Surrogate-model predictions

ML-r²SCAN run on Al2O3 in R-3c, Re migration by the interstitial mechanism, corundum, charge +3 finished: migration barrier = 4.02 eV
ML-HSE run on zinc-blende GaAs in F-43m, B on Ga's site next to Cl on As's site finished: association energy for neutral pair from neutral constituents (isolated defects minus complex) = 0.32 eV